# Approximate values from a learned model for possibly hypothetical materials (not first-principles results)

With ML-GW (G₀W₀@r2SCAN), we obtain for C14H14N6O (Cc) a predicted energy gap of 5.3 eV.

With ML-r2SCAN, we obtain for KScVOS2 (P-1) a predicted energy gap of 1.0 eV.

With ML-r2SCAN+rVV10 with HSE06 band edges, we obtain for the CoSi2(110)/TiO2(101) (I4_1/amd) interface (remark: this method failed a lab check) an n-type SBH of 0.2 eV.

Calculations on Ba4Am2ZrTiO12 (P41) with ML-HSE06 yield an ε_inf of 4.7.

With ML-r2SCAN with HSE06 band edges, we obtain for N incorporated on the Te sublattice (NTe) in Ba4Nb2TeO12 (R3m) (remark: further charges may be stable) a (0/1-) level relative to the valence band maximum of 1.6 eV.

With ML-r2SCAN+rVV10, we obtain for gallium-indium-tellurium-sulfur glass (11 at.% Ga, 7 at.% In, 78 at.% Te and 4 at.% S) (remark: a learned potential made the glass) a density ρ of 5.6 g/cm³.

With ML-HSE06, we obtain for a (10-12) slab of Ba2CrNbO6 (P6_3/mmc) (from the bulk band edges) an IP of 6.0 eV.

With ML-r2SCAN+rVV10 with HSE06 band edges, we obtain for P-6m2 MoP(10-10) on I4/mmm Sr4P2O(101), fit 3 (remark: this method failed a lab check) an n-type SBH of 1.0 eV.

With ML-r2SCAN+rVV10 with HSE06 band edges, we obtain for a tetragonal PbTiO3(100)/SnO2(110) heterostructure a valence-band offset (film minus the substrate) of 1.5 eV.

Calculations on BiOF(001) with an InTe(100) overlayer with ML-r2SCAN+rVV10 (remark: this method failed a lab check) yield a separation work of 0.4 J m⁻².

With ML-r2SCAN, we obtain for Te27.3Mg9.1O63.6 glass (remark: a learned potential made the glass) a predicted energy gap including band tails of 2.4 eV.

With ML-r2SCAN, we obtain for MgGa2 on InP(001) an interfacial energy γ of 0.3 J m⁻².

Calculations on Pt2AuZn (Pmc21) with ML-r2SCAN yield an enthalpy of formation of -0.3 eV atom⁻¹.

Calculations on the amorphous Al2O3/crystalline PdTiC2 interface with ML-r2SCAN (remark: a learned potential made the glass; this method failed a lab check) yield an EWF of 4.4 eV.

With ML-r2SCAN, we obtain for the amorphous Al2O3/crystalline Zr3NbC4 interface (remark: a learned potential made the glass) a work of separation with slabs frozen at the interface geometry of 1.4 J m⁻².

With an ML model of the study of adsorption in HSE06 (starting from r2SCAN's structures), we obtain for the (11-20) surface of Th3Ni3Bi4 (R3m) an Ead of H using HSE06 of -0.7 eV.

Calculations on Ba5Ge2N6 (P-1) with ML-HSE06 yield a predicted energy gap of 2.2 eV.

Calculations on Mn2InO4 (P4/m) with ML-r2SCAN+U yield a conduction-band effective mass of 0.7 mₑ.

Calculations on KY3F10-type KYb3F10 with ML-r2SCAN yield an ε_inf of 2.5.

With ML-r2SCAN, we obtain for HfNb2ZnGa (Pm) a G-modulus of 68 GPa.

With ML-r2SCAN, we obtain for a (101) slab of CsPtIn6 (P4/mmm) an E_vac − EF of 2.9 eV.

With ML-r2SCAN+U, we obtain for Al2GaAsO6 (C2) an enthalpy of formation of -2.5 eV atom⁻¹.

With ML-r2SCAN, we obtain for amorphous Te89Pb11 oxide (remark: a learned potential made the glass) a low-frequency dielectric constant of 24.

With ML-r2SCAN, we obtain for Sc2Rh5InB2 (P4/mbm) an intrinsic resistivity at 300 K of 27 μΩ cm.